Compound  Symmetry  Case  Theory  Remark  Result
tetragonal La2NaBaRb3S6  I-42d  potassium dopant on a barium site, at the allowed chemical potentials that minimize its formation energy  ML-r²SCAN+rVV10 with HSE06 band edges  further charges may be stable  formation energy with Fermi level in mid gap -0.16 eV
P63/mmc Ti(10-11) on Fm-3m Mg2Sn(111)  -  -  ML-r²SCAN+rVV10 with HSE06 band edges  this method failed a lab check  electron barrier -0.05 eV
hexagonal Ti5Si3(10-10)/cubic CsF(100) stack  -  -  ML-r²SCAN+rVV10  this method failed a lab check  work of separation 0.98 J/m²
monoclinic Sn3GaLa3S24  P2/m  (013) surface plane, from the bulk band edges  ML-HSE06  -  ionization energy 6.17 eV